Estimates from a network trained on simulations for known or invented materials:

ML-r2SCAN predicts that Ge<sub>2</sub>Mg<sub>2</sub>O<sub>7</sub>Sr in C2/c has a r2SCAN electronic dielectric constant of 2.88.
ML-r2SCAN gives Au<sub>4</sub>CaCu<sub>3</sub>Sn in P-1 a bulk modulus of 102 GPa.
an ML model of a dielectric-dependent hybrid+SOC gives the SrZr<sub>0.75</sub>Sn<sub>0.25</sub>O<sub>3</sub>/La<sub>0.5</sub>Y<sub>0.5</sub>Ga<sub>0.25</sub>Sc<sub>0.75</sub>O<sub>3</sub> heterojunction on PrScO<sub>3</sub>(001) (remark: this method failed a lab check) a conduction band discontinuity ΔE<sub>c</sub> (positive if higher in La<sub>0.5</sub>Y<sub>0.5</sub>Ga<sub>0.25</sub>Sc<sub>0.75</sub>O<sub>3</sub>) of 0.62 eV.
ML-r2SCAN and r2SCAN+rVV10 predicts that Cs<sub>2</sub>NiTe<sub>2</sub> in Cmmm has a low-frequency dielectric constant of 9.5.
ML-r2SCAN+rVV10 gives cubic ErNiSb(110) with an orthorhombic Sr<sub>3</sub>Sn<sub>2</sub>O<sub>7</sub>(100) overlayer, coincidence cell 2 (remark: this method failed a lab check) a W<sub>sep</sub> of 1.07 J/m².
ML-HSE06 gives Zn2Fe3ReAsS7 in No. 215 a predicted band gap of 1.52 eV.
ML-r2SCAN gives Sr2AcSn12Ru18 in P4mm a bulk modulus of 120 GPa.
ML-r2SCAN predicts that LaPd<sub>5</sub>Y<sub>4</sub> in P4/mmm has an unscreened plasma frequency of 5.15 eV.
ML-r2SCAN predicts that the (010) surface of Ru5Ge3 in Pbam has a WF of 4.65 eV.
ML-r2SCAN+rVV10 with HSE06 band edges gives the tetragonal dihafnium silicide (101)/α-GaGeTe(0001) interface (remark: this method failed a lab check) an electron barrier height of 0.39 eV.
ML-r2SCAN predicts that CrMoTe<sub>4</sub> in Cm has a ΔE<sub>f</sub> of -0.27 eV/atom.
ML-r2SCAN+rVV10 gives single-layer gallium selenide on a cadmium(0001) electrode a work per unit area to rigidly separate the interface of 0.34 J/m².